Rough figures, taken from calculations and perturbed at random

[approximate HSE06] aluminum nitride, migration of the Sc_Al–V_Al pair, q = -3: migration energy in the (0 0 1) plane = 2.43 eV
[approximate r²SCAN] germanium dioxide (P3_121), P_i migration, α-quartz, q = -1 (remark: In r2SCAN a form with the displaced host atom further from the guest, or the host further rearranged, lies up to 0.3 eV below the lowest compact form): 3D migration energy barrier E_m = 2.1 eV
[approximate HSE06] LaAlO3 (R-3c), Zr migration by the interstitial mechanism, rhombohedral, charge +4 (remark: In r2SCAN a form with the displaced host atom further from the guest, or the host further rearranged, lies up to 0.5 eV below the lowest compact form): 3D migration energy barrier E_m = 3.03 eV
[approximate HSE06] AlAs (F-43m), S migration by the vacancy mechanism, zinc-blende, on As's site, paired with a vacancy of As, charge +2 (remark: The guest and the vacancy have formal charges of one sign, so they may repel, and be kept together only by the definition): 3D migration energy barrier E_m = 1.98 eV
[approximate r²SCAN] gallium antimonide, migration of the In_Ga–V_Ga pair, q = -3: 3D migration energy barrier E_m = 1.4 eV
[approximate r²SCAN] tin dioxide (P4_2/mnm), Ta_i migration, rutile, q = +3 (remark: At the lowest form or the saddle a carrier is only weakly bound, and spreads over much of the supercell): migration energy in the (0 0 1) plane = 1.65 eV
[approximate r²SCAN] silicon, migration of the Bi_Si–V_Si pair, q = +1 (remark: r2SCAN's barrier changed by -0.30 eV from the smaller supercell to the larger, so it may not be converged in the cell's size; In r2SCAN, at the lowest form, the triplet lies only +0.11 eV from the closed shell before it relaxes, and it has a path only in the smaller cell): 3D migration energy barrier E_m = 1.75 eV
[approximate r²SCAN] SiC (P63mc), vanadium migration by the interstitial mechanism, 4H, charge +2, unpaired electrons: 3: migration energy in the (0 0 1) plane = 3.18 eV
[approximate HSE06] ZnSe (F-43m), Cl migration by the vacancy mechanism, zinc-blende, on Se's site, paired with a vacancy of Se, charge +3 (remark: The guest and the vacancy have formal charges of one sign, so they may repel, and be kept together only by the definition): 3D migration energy barrier E_m = 1.35 eV
[approximate r²SCAN] zinc oxide, Si_i migration, q = +4: migration energy in the (0 0 1) plane = 2.12 eV
[approximate HSE06] alumina (R-3c), Ta_i migration, corundum, q = +5 (remark: 1 of the search's elastic bands or relaxations gave no result, which could hide a lower path; In r2SCAN a form with the displaced host atom further from the guest, or the host further rearranged, lies up to 0.3 eV below the lowest compact form): migration barrier E_m in the [0 0 1] direction = 5.17 eV
[approximate HSE06] BN (P63/mmc), Ge migration by the interstitial mechanism, hexagonal, charge 0, unpaired electrons: 2: migration energy in the (0 0 1) plane = 0.64 eV
[approximate HSE06] InGaZnO4 (P2/m), Li migration by the interstitial mechanism, ordered crystalline, charge +1: migration barrier E_m in the [0 1 0] direction = 0.1 eV
[approximate r²SCAN] Y2O3 (Ia-3), Cu migration by the interstitial mechanism, bixbyite, charge +1 (remark: The test that the top is a first-order saddle didn't settle): 3D migration energy barrier E_m = 0.93 eV
[approximate r²SCAN] InP (F-43m), Ag migration by the interstitial mechanism, zinc-blende, charge +1: 3D migration energy barrier E_m = 0.25 eV
[approximate r²SCAN] YAG (Ia-3d), Ta_i migration, garnet, q = +5 (remark: In r2SCAN a form with the displaced host atom further from the guest, or the host further rearranged, lies up to 0.5 eV below the lowest compact form): 3D migration energy barrier E_m = 2.11 eV
[approximate r²SCAN] C (Fd-3m), B migration by the vacancy mechanism, diamond-cubic, on C's site, paired with a vacancy of C, charge -2, unpaired electrons: 1: 3D migration energy barrier E_m = 2.85 eV
[approximate r²SCAN] molybdenum disulfide (P6_3/mmc), Sn_i migration, bulk 2H, q = +2 (remark: r2SCAN's barrier changed by -0.30 eV from the smaller supercell to the larger, so it may not be converged in the cell's size): migration energy in the (0 0 1) plane = 1.56 eV
[approximate r²SCAN] BAs (F-43m), F migration by the interstitial mechanism, zinc-blende, charge +1 (remark: At the lowest form or the saddle a carrier is only weakly bound, and spreads over much of the supercell; The program warned of excitonic_instability at the lowest form or on the highest hop, so an electronic state may not be the lowest): 3D migration energy barrier E_m = 2.05 eV
[approximate HSE06] cadmium telluride, migration of the P_Te–V_Te pair, q = +1: 3D migration energy barrier E_m = 1.81 eV
[approximate HSE06] hafnium oxide (P2_1/c), migration of the Si_Hf–V_Hf pair, monoclinic, q = -4: migration barrier E_m in the [1 -1 -1] direction = 4.82 eV
[approximate r²SCAN] hafnium silicate (I4_1/amd), migration of the S_O–V_O pair, zircon-type, q = 0 (remark: At the highest saddle the closed shell isn't the lowest electronic state): 3D migration energy barrier E_m = 3.57 eV
[approximate r²SCAN] SiGe (F-43m), F_i migration, ordered zinc-blende, q = -1: 3D migration energy barrier E_m = 1.08 eV
[approximate r²SCAN] Ir (Fm-3m), vanadium migration by the vacancy mechanism, fcc, on Ir's site, paired with a vacancy of Ir: 3D migration energy barrier E_m = 2.77 eV
[approximate r²SCAN] tungsten diselenide (P6_3/mmc), Ge_i migration, bulk 2H, q = 0, unpaired electrons: 2 (remark: r2SCAN's barrier changed by -0.14 eV from the smaller supercell to the larger, so it may not be converged in the cell's size; If the spin changes on the way, to 0 unpaired electrons, the barrier in r2SCAN could be as low as 0.63 eV; If the spin changes on the way, to 0 unpaired electrons, the barrier in HSE06 could be as low as 0.56 eV): migration energy in the (0 0 1) plane = 0.74 eV
[approximate r²SCAN] GaN (P63mc), Fe migration by the interstitial mechanism, wurtzite, charge +1, unpaired electrons: 3: migration energy in the (0 0 1) plane = 0.67 eV
[approximate r²SCAN] La2O3 (P-3m1), Al migration by the vacancy mechanism, hexagonal, on La's site, paired with a vacancy of La, charge -3 (remark: The lowest form's or the saddle's largest moves, in the smaller cell and then in HSE06, add up to over 0.8 Å, so HSE06's value is less sure): migration energy in the (0 0 1) plane = 1.64 eV
[approximate r²SCAN] tantalum (Im-3m), migration of the Si_Ta–V_Ta pair, bcc: 3D migration energy barrier E_m = 0.77 eV
[approximate r²SCAN] SnO (P4/nmm), Al migration by the interstitial mechanism, tetragonal, charge +1 (remark: r2SCAN's barrier changed by +0.39 eV from the smaller supercell to the larger, so it may not be converged in the cell's size): migration energy in the (0 0 1) plane = 2.22 eV
[approximate r²SCAN] copper, migration of the Al_Cu–V_Cu pair: 3D migration energy barrier E_m = 0.55 eV
[approximate r²SCAN] In2O3 (Ia-3), Cl migration by the interstitial mechanism, bixbyite, charge +1: 3D migration energy barrier E_m = 1.42 eV
[approximate r²SCAN] gallium phosphide, F_i migration, q = -1: 3D migration energy barrier E_m = 1.24 eV